Estimates for ideal, clean interfaces

ML-r2SCAN+rVV10 gives CuInO2(01-12) covered by Ni5Ge3(100) (remark: this method failed a lab check: work of separation) an ideal work of separation (W_sep) of 1.75 J/m^2.
ML-r2SCAN+rVV10 gives Bi(0001) covered by TiO(201) an ideal work of separation (W_sep) of 1.4 J/m^2.
ML-r2SCAN+rVV10 predicts that MgTe2O5(001) covered by CuAlS2(110) has an ideal work of separation (W_sep) of 0.86 J/m^2.
ML-r2SCAN+rVV10 predicts that PbSe(110) covered by BaBiO3(111) has an ideal work of separation (W_sep) of 0.82 J/m^2.